# Approximate values from a learned model for possibly hypothetical materials

| Compound | Space group | Theory | Result |
|---|---|---|---|
| monoclinic Rh₃RuAl₂Y₄F₃₀ | #9 | ML-r2SCAN | electron polaron mass 11.7 m_e |
| Mn2TeSe | P6mm | ML-r2SCAN+rVV10 shifted to the HSE06 gap | onset of direct absorption at 1 per μm 2.80 eV |